Wherever a method is named below, the value is a machine-learned estimate of what it would give, not a calculation or measurement. Some random noise has been added.

Evaluating the pairing energy (isolated neutral defects minus neutral pair, positive if bound) for the nearest-neighbour configuration of the B interstitial and F occupying one O site in zircon, ZrSiO4 with ML-estimated HSE06 gives -0.7 eV.
Density functional theory with ML-estimated HSE06 puts the pair binding strength (energy by which the neutral pair lies below its separate neutral constituents) for a single Bi atom replacing Se as a nearest neighbour of a single Cl atom replacing Se in monolayer WSe2 at 1.62 eV.
ML-estimated HSE06 | the W vacancy and Zr occupying one W site side by side in monolayer WSe2 | neutral binding energy (referenced to the two isolated neutral defects, positive if pairing is favoured) | 0.4 eV
The ML-estimated HSE06 binding energy (cost of moving the two defects far apart, all species neutral) for one Al atom in an interstitial position trapped at the Ga vacancy in zinc-blende GaSb is about 3.7 eV.
For Cu at a site normally held by Sn and S substituting for O side by side in litharge-type SnO, the neutral binding energy (referenced to the two isolated neutral defects, positive if pairing is favoured) at the ML-estimated HSE06 level of theory is about 1.0 eV.
As for a defect pair in 3C-SiC with interstitial Zn next to interstitial C, the defect binding energy (pair and separate parts all uncharged, positive means bound) with ML-estimated HSE06 comes out at 1.2 eV.
